Estimates, from a fitted model

# ML-estimated photoemission threshold [eV]; ML-estimated bulk modulus [GPa]; ML-estimated thermal conductivity κ [W m⁻¹ K⁻¹]; ML-estimated formation enthalpy [eV atom⁻¹]
Ni2Bi3I13 | 6.38 13.1 0.439 -0.34
Gd₄Cd₃S₉ | 6.36 68 1.80 -1.72
ordered SnS₀.₅Se₀.₅ | 4.91 36.6 1.18 -0.49
KY₂NbO₆ | 5.54 113 2.24 -3.33
Cs₉In₆Ni₂I₃₁ | 5.89 11.7 0.357 -1.04
GaSn₃As₃ | 5.00 46.0 4.96 -0.16
ZrS₁.₇₃Se₀.₂₇ | 6.78 39.3 4.80 -1.73
AlH12C6Se2Br3 | 6.44 9.1 1.83 -0.21